{"formula": "ZnTe2O5", "sg": "C2/c", "xc": "ML-DFT-HSE06", "estimated smallest direct band-gap energy Eg,dir [eV]": 4.12}